ML estimates for possibly hypothetical materials.

Within ML-r2SCAN, a S5 Y6(101) slab (#12) is found to have a work function of 2.6 eV.

the AlAs₀.₂₅P₀.₇₅/GaP₀.₃₇₅Sb₀.₆₂₅ heterojunction, coherently strained to (001)-oriented InP was studied in ML-HSE06+SOC (remark: this method failed a lab check), where its electron barrier from the first layer into the second equals 0.5 eV.

Within ML-r²SCAN+rVV10, Mn1 O4 Te1 (#60) is found to have an estimated band gap of 0.7 eV.

Yb2Ti3O6F3 (P21/c) was studied in ML-r2SCAN, where its electronic permittivity by r2SCAN equals 9.

Chevrel phase HoMo₆S₈ was studied in ML-PBEsol, where its bulk modulus equals 104 GPa.

Within ML-r²SCAN+rVV10, the monoclinic PrNbO₄(010)/tetragonal CdAs₂(100) interface (remark: this method failed a lab check) is found to have a work of separation of 0.5 J/m².

K₀.₉Si₀.₁O₀.₆₅ glass was studied in ML-r²SCAN+rVV10 (remark: a learned potential made the glass), where its Young's modulus equals 25 GPa.

Within ML-r²SCAN+U, a Cu3 Lu5 O12(013) slab (#1) (from the bulk band edges) is found to have an ionization potential of 6.0 eV.